Estimates, from a fitted model

Recall that the ML-estimated work function of bismuth selenochloride is 6.98 eV.

Rb1.78N0.22H0.48TeCl6 -> ML-estimated work function: 5.0 electronvolts